Within ML-r2SCAN+rVV10, amorphous B22.2Si15.4O58.6N3.7 (remark: a learned potential made the glass) is found to have a modulus of elasticity in tension of 40.7 GPa.